CaRuO3 in P212121 / ML-r²SCAN / electronic part of the relative permittivity (ε_el) 10.3
Ba24AgMo7O48 in P-1 / ML-r²SCAN / bulk modulus 86 GPa
MnAl2TiO6 in Pna2_1 / ML-r2SCAN+U / estimated band gap E_g 2.45 eV
junction between BaTi0.5Sn0.5O3 and Ag0.5Na0.5TaO3 on a (001) SrTiO3 substrate / an ML model of a dielectric-dependent hybrid + SOC (remark: this method failed a lab check) / CBO (Na0.5Ag0.5TaO3 relative to BaSn0.5Ti0.5O3) -0.90 eV
Fm-3m K2S(111) on Cm ScAl3N4(010) [wurtzite (11-20)] / ML-r2SCAN+rVV10 with HSE06 band edges / VBO (K2S relative to ScAl3N4) 0.49 eV
Y5Si6Ni4 in C2/m / ML-r²SCAN / shear modulus 72 GPa
Pd6Al in R-3m / ML-r²SCAN (remark: without LO-TO splitting) / top zone-centre optical mode 292 cm⁻¹
KBSe2 in R-3m, (10-14) surface / ML-r2SCAN+rVV10 / specific surface energy 0.21 J m⁻²